1. Rb2WOCl5 [I4mm]: ML-r2SCAN+U predicted smallest valence-to-conduction band separation at the same k-point 2.35 eV
2. Cs3IrF7 [Cm]: ML-hybrid DFT (HSE06) predicted smallest valence-to-conduction band separation at the same k-point 2.23 eV
3. Cu3TaTe4 [P-42m]: ML-hybrid DFT (HSE06) predicted smallest valence-to-conduction band separation at the same k-point 2.20 eV
4. Rb2Sc2PaSe6 [C2/m]: ML-hybrid DFT (HSE06) predicted smallest valence-to-conduction band separation at the same k-point 1.89 eV